{"compound": "Be2InSbN4", "space_group": "Pc", "method": "ML-r2SCAN+rVV10", "net magnetization [μB per atom]": 0.000}
{"compound": "chalcopyrite BeGeAs2", "system": "hydrogen interstitial (H_i)", "method": "ML-r2SCAN, against HSE06's band edges", "ionization energy of the deepest defect level, measured from the nearer band edge [eV]": 0.456}
{"compound": "Ge9H6FeO8", "space_group": "P-1", "method": "ML-r2SCAN+SOC", "spin-splitting parameter α of the conduction band [eV Å]": 0.0000}
{"compound": "Zr2Cu7Zn12", "space_group": "No. 147", "method": "ML-DFT (r2SCAN)", "atomisation energy per atom [eV/atom]": 2.82}